Surrogate-model predictions

Task: estimate the surrogate r2SCAN+rVV10 result for the MoP(10-11)/Cr<sub>3</sub>Si(110) interface.
Answer: ideal work of separation 5.17 J m-2

Task: estimate the surrogate r2SCAN+rVV10 result for the TiO(001)/Pd<sub>20</sub>Te<sub>7</sub>(11-20) interface.
Answer: ideal work of separation 2.44 J m-2

Task: estimate the surrogate r2SCAN+rVV10 result for the Ni<sub>3</sub>Ge(111)/V<sub>6</sub>C<sub>5</sub>(0001) interface.
Answer: ideal work of separation 4.92 J m-2

Task: estimate the surrogate r2SCAN+rVV10 result for CoAl(110) on top of NbB(010) (remark: this method has passed no lab check, and failed one on pairs that react).
Answer: ideal work of separation 4.23 J m-2